Rough figures, taken from calculations and perturbed at random

With approximate HSE06, we obtain for interstitial hydrogen beside a Ge_Al substitution in alpha-Al2O3 a E_B (neutral) of 2.36 eV.
Calculations on one Nb atom in place of a host Hf atom paired with Si on the Hf sublattice at nearest-neighbour distance in monoclinic HfO2 [P21/c] with approximate HSE06 yield an association energy for Nb_Hf(+1) + Si_Hf(0) → Nb_Hf–Si_Hf(+1) of 0.27 eV.
Calculations on a single Zr atom replacing Al as a nearest neighbour of O at a site normally held by N in wurtzite AlN with approximate HSE06 yield a complex binding energy, O_N(+1) + Zr_Al(-1) → O_N–Zr_Al(0) of 1.26 eV.
Calculations on a nearest-neighbor pair of a V_Ge vacancy and fluorine substituting for oxygen in α-quartz GeO2 [P3121] with approximate HSE06 (remark: a lower state of F_O–v_Ge(+2) may be missing; F_O–v_Ge can rearrange into a lower defect; v_Ge can rearrange into a lower defect) yield a pair binding energy for a Fermi level at the host's own trapped hole's level of 4.22 eV.
Calculations on the Zr_Si-Cu_i complex in low quartz (SiO2) with approximate HSE06 (remark: the host may rearrange around Zr_Si–Cu_i(-1); the host may rearrange around Cu_i(-1)) yield a binding energy when E_F lies at the conduction band's bottom of 0.65 eV.
Calculations on a nitrogen interstitial beside oxygen in place of one nitrogen atom in wurtzite GaN [P63mc] with approximate HSE06 (remark: the host may rearrange around O_N–N_i(+1)) yield a binding energy (Fermi level at the valence band's top) of -2.15 eV.
Calculations on a single Ag atom replacing Zn immediately neighbouring Sn on the Zn sublattice in wurtzite ZnO with approximate HSE06 yield a binding energy (positive if they attract) (between neutral defects) of 2.1 eV.
Calculations on Be on B's site next to a vacancy of N in cubic BN with approximate HSE06 (remark: v_N can rearrange into a lower defect) yield a binding energy for E_F pinned at the valence band's top of 2.73 eV.
With approximate HSE06, we obtain for the Cl_S substitutional defect paired with one Ti atom in place of a host Mo atom at nearest-neighbour distance in 2H-MoS2 a stabilization energy of the pair in Cl_S(+1) + Ti_Mo(-2) → Cl_S–Ti_Mo(-1) of 1.72 eV.
Calculations on a single N atom replacing As immediately neighbouring a vacant As site in zinc-blende GaAs [F-43m] with approximate HSE06 (remark: N_As–v_As can rearrange into a lower defect; v_As can rearrange into a lower defect) yield a binding energy (attraction positive) for N_As(0) + v_As(+3) → N_As–v_As(+3) of 0.22 eV.
With approximate HSE06, we obtain for Sc on Si's site next to interstitial C in 4H-SiC a binding energy evaluated at mid-gap of 1.03 eV.
With approximate HSE06, we obtain for a Ga_Mg substitution next to Sc on the Mg site in rock-salt MgO a binding energy (positive if they attract) (Ga_Mg(+1) + Sc_Mg(+1) → Ga_Mg–Sc_Mg(+2)) of -0.55 eV.
With approximate HSE06, we obtain for the 1NN complex of the C-on-As substitution with Si on the Ga sublattice in CuAu-I ordered InGaAs2 [P-4m2] (an ordered alloy) (remark: C_As–Si_Ga(0) can rearrange into a lower defect) a reaction energy gain for C_As(-1) + Si_Ga(+1) → C_As–Si_Ga(0) of 0.25 eV.
With approximate HSE06, we obtain for Hf on Al's site next to a vacancy of La in rhombohedral LaAlO3 (remark: the host may rearrange around Hf_Al–v_La(0)) a fixed-charge binding energy for Hf_Al(+1) + v_La(-1) → Hf_Al–v_La(0) of 0.47 eV.
With approximate HSE06, we obtain for O on P's site next to O on P's site in zinc-blende InP a complex binding energy with E_F at the valence band's top of -0.05 eV.
Calculations on the nearest-neighbour pair of the O vacancy and an extra H atom between lattice sites in monoclinic ZrO2 [P21/c] with approximate HSE06 yield an energy gain upon v_O(-1) + H_i(-1) → v_O–H_i(-2) of 0.46 eV.